Output of a DFT surrogate (not calculations).

[ML-r²SCAN] Al₁₄FeGa₄MgSc₂Zn₂ (P4mm): volumetric mass density = 4.01 g/cm^3
[ML-r2SCAN+rVV10] CoHg₄S₄Sb₄Te₇ (P1): F_vib including zero-point energy at 100 K = 11.0 meV per atom
[ML-r²SCAN] BW₄Zr₉ (P6₃/mmc): bare conduction-electron plasma energy Ep = 1.89 eV
[ML-r²SCAN] Ni₂PdSr (Pmma): volumetric mass density = 7.30 g/cm^3
[ML-r²SCAN] Al₂Ga₆O₃Se₃ (Imm2): elastic stiffness C11 = 87 GPa
[ML-r²SCAN] Ge₃O₁₄SiY₄ (Cc): characteristic Debye temperature Θ = 518 K
[ML-r²SCAN] AuW₂ (P3̄m1): Re εr at 633 nm wavelength = 2.8
[ML-r²SCAN] AgW2O5 (I4mm): Fermi-level density of states = 0.168 per eV per atom
[ML-r2SCAN with spin–orbit coupling] CdCs₂O₄Sn (P3₁21): r2SCAN+SOC band gap = 2.45 eV
[ML-r²SCAN] Au₅Ga₄Mg₃ScSr₂ (P3̄m1): cohesive energy of the solid = 3.36 eV per atom
[ML-r2SCAN+rVV10] AgS₂Se (I4mm): absorptive part ε2 of the interband dielectric function averaged from 800 to 2500 nm = 15.3
[ML-r²SCAN] B₇Be₄Ca₃La₆Pt₅ (Amm2): Re εr at 633 nm wavelength = -0.5